Machine-learning estimates, not calculations

[estimated r2SCAN+rVV10] P42/mnm IrO2(100) on R-3c InF3(01-12) (remark: this method failed a lab check: work of separation): work of separation = 1.6 J/m2
[estimated r2SCAN+rVV10] P6222 TaGe2(10-10) on Fm-3m VH2(111): work of separation = 2.3 J/m2
[estimated r2SCAN+rVV10] Pm-3m ScPt3(110) on I4/mmm ZrAl3(101): work of separation = 4.8 J/m2
[estimated r2SCAN+rVV10] P63/mmc WB2(0001) on Fm-3m InTe(111): work of separation = 2.3 J/m2
[estimated r2SCAN+rVV10] Immm Ti3B4(001) on Pnnm FeAs2(001) (remark: this method failed a lab check: work of separation): work of separation = 3.1 J/m2
[estimated r2SCAN+rVV10] Pd(111)/PdSi(011) interface: work of separation = 3.8 J/m2
[estimated r2SCAN+rVV10] YAg(110)/TaP(103) interface: work of separation = 2.5 J/m2
[estimated r2SCAN+rVV10] V5Si3(101)/NaBr(110) interface (remark: this method failed a lab check: work of separation): work of separation = 0.7 J/m2
[estimated r2SCAN+rVV10] Pm-3m RuAl(100) on I4/mmm Bi2O2Se(101) (remark: this method failed a lab check: work of separation): work of separation = 2.5 J/m2
[estimated r2SCAN+rVV10] AgBr(111)/ThO2(111) interface: work of separation = 0.6 J/m2
[estimated r2SCAN+rVV10] HfC(100)/MoSi2(001) interface: work of separation = 4.1 J/m2
[estimated r2SCAN+rVV10] Ti2N(111)/Ti2O3(11-20) interface: work of separation = 2.7 J/m2